Estimates for ideal, clean interfaces

* film of Pb(111) on NbO(110) (niobium monoxide structure): ML-predicted r²SCAN+rVV10 (remark: this method has passed no lab check, and failed one on pairs that react) ideal work of separation (W_sep) 1.84 J m⁻²
* Pm-3m HoHg(100) on Pm-3m ScPd3(110): ML-predicted r²SCAN+rVV10 separation work 3.73 J m⁻²
* tetragonal Cu2CdSiTe4(001) covered by hexagonal VP(10-10): ML-predicted r²SCAN+rVV10 (remark: this method failed a lab check: work of separation) separation work 0.75 J m⁻²
* orthorhombic CaTiO3(001) covered by cubic ZrMo2(110): ML-predicted r²SCAN+rVV10 (remark: this method failed a lab check: work of separation) separation work 2.59 J m⁻²